Estimated by a model fitted to DFT

With surrogate HSE06, we obtain for Mg on Hf's site next to interstitial O in monoclinic HfO2 (remark: shallow levels aren't counted) a ε(+1/0) − E_V of 0.83 eV.

Calculations on N in place of one As atom paired with an As interstitial in zinc-blende BAs with ML-HSE06 yield a binding energy (positive if they attract) (N_As(0) + As_i(+1) → N_As–As_i(+1)) of 1.37 eV.

Calculations on O on Zn's site next to interstitial Ni in wurtzite ZnO with estimated HSE06 (remark: shallow levels aren't counted) yield a +2/+1 level relative to the VBM of 0.66 eV.

Calculations on a Mo atom occupying a Ga site beside C at an As site in zinc-blende GaAs (space group F-43m) with ML-predicted HSE06 (remark: shallow levels aren't counted) yield a transition level below conduction band (0/-1) of 0.26 eV.

With ML-estimated HSE06, we obtain for the Zn_Si-Zn_Si pair in sinoite (Si2N2O) a pair binding energy at total charge -2 of -0.02 eV.

With ML-predicted HSE06, we obtain for substitutional Ga on the Ge site next to interstitial K in quartz-type GeO2 (remark: shallow levels aren't counted) a transition level below conduction band (+1/0) of 4.72 eV.

Calculations on Li substituting for Al directly beside the C_i defect in w-AlN with estimated HSE06 yield a neutral complex dissociation energy of 4.95 eV.

Calculations on Ru(i) in charge state +1 in Y3Al5O12 (garnet) with ML-HSE06 yield a migration barrier of 0.98 eV.

Calculations on a single F interstitial and a single Se vacancy side by side in zinc-blende ZnSe (space group F-43m) with ML-estimated HSE06 yield a neutral-state association energy of 1.85 eV.

Calculations on vacancy-mediated Cd_Rh (V_Rh partner) in fcc Rh with ML-predicted r2SCAN yield a migration barrier of 1.91 eV.

With estimated HSE06, we obtain for the Sc_Si-Li_i complex in 4H-SiC a pair binding energy at total charge +1 of 0.65 eV.

With surrogate HSE06, we obtain for a nearest-neighbor pair of a C atom at an interstitial site and C at an As site in CuAu-I ordered InGaAs2 (space group P-4m2) (an ordered alloy) a reaction energy gain for C_As(-1) + C_i(+2) → C_As–C_i(+1) of 1.99 eV.

Calculations on the first-neighbour pair formed by interstitial Mn and the In_Ge substitutional defect in Ge-I with ML-estimated HSE06 yield a binding energy (positive if they attract) (In_Ge(-1) + Mn_i(+1) → In_Ge–Mn_i(0)) of 0.55 eV.

Calculations on a vacancy left by a missing O atom with Ga at an interstitial site as its nearest neighbour in beta-Ga2O3 with estimated HSE06 (remark: shallow levels aren't counted) yield a +3/+1 level, VBM-referenced of 3.56 eV.

With ML-predicted HSE06, we obtain for phosphorus on the aluminum site next to tantalum replacing an aluminum atom in zinc-blende AlAs (remark: shallow levels aren't counted) a ε(+3/+2) − E_V of 0.36 eV.

Calculations on substitutional arsenic on the boron sublattice paired with a beryllium interstitial in h-BN with ML-HSE06 yield an energy gain upon As_B(0) + Be_i(0) → As_B–Be_i(0) of 2.19 eV.

Calculations on a complex of a Zn_Al substitution and a V_O vacancy in theta-Al2O3 (space group C2/m) with ML-estimated HSE06 (remark: shallow levels aren't counted) yield a thermodynamic +1/-1 level above the valence band of 3.64 eV.

With estimated HSE06, we obtain for an interstitial Fe atom immediately neighbouring C on the O sublattice in fluorite CeO2 a binding energy (positive if they attract) (C_O(+4) + Fe_i(+2) → C_O–Fe_i(+6)) of -0.45 eV.

Calculations on a complex of interstitial Fe and an extra, interstitial H atom in wurtzite GaN (space group P63mc) with estimated HSE06 yield a neutral complex dissociation energy of 1.62 eV.

Calculations on a complex of Li at an interstitial site and N occupying one Si site at nearest-neighbour separation in silicon with ML-HSE06 (remark: shallow levels aren't counted) yield a +1/0 level, VBM-referenced of 0.01 eV.

With estimated HSE06 hybrid DFT, we obtain for a substitutional Si impurity at the Ga site next to interstitial vanadium in InGaZnO₄ (indium gallium zinc oxide) (space group P2/m) (alloy in an ordered configuration) a binding energy (positive if they attract) (Fermi level at the valence band's top) of -0.88 eV.

With ML-HSE06, we obtain for a nearest-neighbor pair of a P_Si substitution and C at a Ge site in zinc-blende SiGe (an ordered alloy) a complex binding energy for total charge -1 of 0.25 eV.

Calculations on a complex of Na at a Ga site and a Mn_i interstitial in cubic GaSb with surrogate HSE06 (remark: shallow levels aren't counted) yield a E(0/-1) − E_VBM of 0.57 eV.

Calculations on As migration by the interstitial mechanism in MgO (space group Fm-3m) (rock-salt, charge +1) with estimated r2SCAN yield a migration barrier of 0.75 eV.

With ML-predicted HSE06, we obtain for interstitial tungsten beside a niobium atom occupying a tungsten site in 2H-WS2 (space group P63/mmc) a binding energy at E_F = the conduction band's bottom of 0.18 eV.

With estimated HSE06, we obtain for a complex of a single Sb atom replacing Si and Fe at a site normally held by Si at nearest-neighbour separation in β-Si3N4 (space group P63/m) (remark: shallow levels aren't counted) a transition level above valence band (+1/0) of 0.63 eV.

Calculations on Mg on Hf's site next to a vacancy of Hf in HfZrO4 (space group Pc) (an ordered alloy) with ML-predicted HSE06 (remark: shallow levels aren't counted) yield a ε(-1/-2) above the valence band maximum of 1.54 eV.

With estimated HSE06, we obtain for the 1NN complex of an interstitial N atom with the C-on-Si substitution in α-quartz SiO2 a complex binding energy with E_F at the conduction band's bottom of 0.89 eV.

Calculations on As_O with a neighbouring V_O in the +3 charge state in La2O3 (space group P-3m1) (hexagonal) with ML-r2SCAN yield a rate-limiting migration barrier of 1.72 eV.

Calculations on Ba at a site normally held by Zr with substitutional In on the Zr site as its nearest neighbour in baddeleyite (ZrO2) with surrogate HSE06 (remark: shallow levels aren't counted) yield a transition level above valence band (-1/-3) of 2.05 eV.

With ML-HSE06, we obtain for the I_O-Zr_Cu pair in cuprite (Cu2O) (remark: shallow levels aren't counted) a transition level below conduction band (+1/0) of 1.27 eV.

With ML-HSE06, we obtain for the first-neighbour pair formed by substitutional Ca on the In site and a single F interstitial in bixbyite In2O3 a binding energy (positive if they attract) (Ca_In(0) + F_i(0) → Ca_In–F_i(0)) of 0.84 eV.